Estimates, from a fitted model

Columns: ML-estimated Debye temperature [K]; ML-estimated bulk modulus [GPa]
TiCoGa (Ima2) | 426 153
CeRu₄Cd₁₂ | 224 94
LaNiPO₀.₈₈F₀.₁₂ | 310 110
TaB₁₂ | 861 254
Cr₁.₄₆Fe₀.₅₄GeC | 494 188
Zr3Au4Ge5.4Sn0.6 (I4/mmm) | 272 130
CaPtP (I4₁md, no. 109) | 290 112
Cu₅In₄Sb₅ | 222 66